compound  symmetry  method  result
FrIrTeO6  Imma, No. 74  ML-r²SCAN  static dielectric constant 19
Ni4B2Se6O25  P-3  ML-r2SCAN+U  shear modulus 42 GPa